# Estimates from a network trained on simulations for materials that may not exist

## TiH2(101) [I4/mmm]/BeS(110) [F-43m] interface, coincidence cell 3
ML-r²SCAN+rVV10 results
remark: this method failed a lab check
interface separation energy: 0.60 J m⁻²

## Bi2GeTe4(0001) [R-3m]/PbBi2S4(001) [Pnma] interface
ML-r²SCAN+rVV10 results
remark: this method failed a lab check
interface separation energy: 0.33 J m⁻²

## LiI(100) [Fm-3m]/PtP2(110) [Pa-3] interface
ML-r²SCAN+rVV10 results
remark: this method failed a lab check
interface separation energy: 0.52 J m⁻²

## R-3m PtTe(0001) on Fm-3m Rb2PtCl6(111)
ML-r²SCAN+rVV10 results
remark: this method failed a lab check
interface separation energy: 0.28 J m⁻²

## SiO2(001) [I-42d]/LaVO4(001) [P21/c] interface
ML-r²SCAN+rVV10 results
remark: this method failed a lab check
interface separation energy: 2.12 J m⁻²

## Ti2AlN(0001) [P63/mmc]/CuSe2(010) [Pnnm] interface
ML-r²SCAN+rVV10 results
remark: this method failed a lab check
interface separation energy: 4.44 J m⁻²

## CuGaS2(101) [I-42d]/MgSe(100) [Fm-3m] interface
ML-r²SCAN+rVV10 results
remark: this method failed a lab check
interface separation energy: 0.48 J m⁻²

## In(110) [I4/mmm]/KPrS2(0001) [R-3m] interface
ML-r²SCAN+rVV10 results
remark: this method failed a lab check
interface separation energy: 0.35 J m⁻²

## Si2N2O(010) [Cmc21]/ScN(100) [Fm-3m] interface, coincidence cell 2
ML-r²SCAN+rVV10 results
remark: this method failed a lab check
interface separation energy: 2.02 J m⁻²

## KMgF3(100) [Pm-3m]/AgAlO2(10-10) [P63/mmc] interface
ML-r²SCAN+rVV10 results
remark: this method failed a lab check
interface separation energy: 0.57 J m⁻²

## Mo2N(100) [I41/amd]/Si(110) [Fd-3m] interface, coincidence cell 2
ML-r²SCAN+rVV10 results
remark: this method failed a lab check
interface separation energy: 2.80 J m⁻²

## Pt2Si(100) [I4/mmm]/Ru(0001) [P63/mmc] interface, coincidence cell 2
ML-r²SCAN+rVV10 results
remark: this method failed a lab check
interface separation energy: 4.10 J m⁻²

## Nb5Se4(110) [I4/m]/MoTe2(0001) [P63/mmc] interface
ML-r²SCAN+rVV10 results
remark: this method failed a lab check
interface separation energy: 0.48 J m⁻²

## P4/mmm Ba2Nb5O9(001) on Fd-3m HfW2(100)
ML-r²SCAN+rVV10 results
remark: this method failed a lab check
interface separation energy: 3.05 J m⁻²

## CaMg2As2(0001) [P-3m1]/Ag2BaS2(0001) [P-3m1] interface
ML-r²SCAN+rVV10 results
remark: this method failed a lab check
interface separation energy: 1.09 J m⁻²

## ScN(100) [Fm-3m]/BaTiO3(100) [P4mm] interface
ML-r²SCAN+rVV10 results
remark: this method failed a lab check
interface separation energy: 1.60 J m⁻²

## TaN(10-11) [P-6m2]/RbAu(110) [Pm-3m] interface
ML-r²SCAN+rVV10 results
remark: this method failed a lab check
interface separation energy: 1.88 J m⁻²

## P-4m2 InGaSb2(112) [zincblende (110)] on Fm-3m GdSb(100)
ML-r²SCAN+rVV10 results
remark: this method failed a lab check
interface separation energy: 0.74 J m⁻²

## Cs2PbCl6(111) [Fm-3m]/MgTe(10-10) [P63mc] interface
ML-r²SCAN+rVV10 results
remark: this method failed a lab check
interface separation energy: 0.68 J m⁻²

## Fd-3m Ag2MoO4(110) on Fm-3m BaS(100)
ML-r²SCAN+rVV10 results
remark: this method failed a lab check
interface separation energy: 0.91 J m⁻²

## R-3m KDyS2(0001) on F-43m InP(100), fit 2
ML-r²SCAN+rVV10 results
remark: this method failed a lab check
interface separation energy: 0.56 J m⁻²

## P42/mnm TaO2(100) on I-42m Cu2CdSnTe4(101)
ML-r²SCAN+rVV10 results
remark: this method failed a lab check
interface separation energy: 0.65 J m⁻²

## Fm-3m GdSb(100) on Fd-3m C(111), fit 2
ML-r²SCAN+rVV10 results
remark: this method failed a lab check
interface separation energy: 3.14 J m⁻²

## KCl(100) [Fm-3m]/Ta2GaC(0001) [P63/mmc] interface
ML-r²SCAN+rVV10 results
remark: this method failed a lab check
interface separation energy: 0.73 J m⁻²

## ZnS(110) [F-43m]/NaN3(01-12) [R-3m] interface
ML-r²SCAN+rVV10 results
remark: this method failed a lab check
interface separation energy: 0.47 J m⁻²

## BaF2(110) [Fm-3m]/Au(111) [Fm-3m] interface
ML-r²SCAN+rVV10 results
remark: this method failed a lab check
interface separation energy: 0.47 J m⁻²

## CaAg(010) [Cmcm]/LaAlO3(10-11) [R-3c] interface
ML-r²SCAN+rVV10 results
remark: this method failed a lab check
interface separation energy: 1.17 J m⁻²

## LiC(011) [Immm]/HfGeO4(112) [I41/a] interface
ML-r²SCAN+rVV10 results
remark: this method failed a lab check
interface separation energy: 1.54 J m⁻²

## ZrTe(10-10) [P-6m2]/ZrO2(11-1) [P21/c] interface
ML-r²SCAN+rVV10 results
remark: this method failed a lab check
interface separation energy: 0.44 J m⁻²

## P21/m HfS3(001) on P-6m2 WC(10-10)
ML-r²SCAN+rVV10 results
remark: this method failed a lab check
interface separation energy: 0.43 J m⁻²

## Ir(111) [Fm-3m]/ZnGa2O4(100) [Fd-3m] interface
ML-r²SCAN+rVV10 results
remark: this method failed a lab check
interface separation energy: 1.98 J m⁻²

## BaO(100) [Fm-3m]/Ba3As14(010) [P21/c] interface
ML-r²SCAN+rVV10 results
remark: this method failed a lab check
interface separation energy: 0.33 J m⁻²